compound, theory, remark, separation work [J/m²]
cubic Mo3Ge(110)/cubic YPd3(110) junction, ML-r²SCAN+rVV10, this method failed a lab check, 4.5
orthorhombic RuGa2(001)/fcc thorium(100) junction, ML-r²SCAN+rVV10, this method failed a lab check, 3.2
cubic manganese selenide (100)/PbFCl-type NdSF(001) junction, ML-r²SCAN+rVV10, this method failed a lab check, 1.0
orthorhombic trinickel boride (001)/orthorhombic bismuth metasilicate (100) junction, ML-r²SCAN+rVV10, this method failed a lab check, 2.2
rhombohedral KHoS2(10-11)/cubic zinc selenide (100) junction, ML-r²SCAN+rVV10, this method failed a lab check, 0.7
Pmc21 AlInN2(110) [wurtzite (10-10)] on P63/mmc Be(0001), ML-r²SCAN+rVV10, this method failed a lab check, 2.4
tetragonal Cs2HgO2(001)/orthorhombic AgCu2PS4(110) junction, ML-r²SCAN+rVV10, this method failed a lab check, 0.2
tetragonal InGaP2(100) [zincblende (110)]/cubic indium arsenide (110) junction, ML-r²SCAN+rVV10, this method failed a lab check, 1.3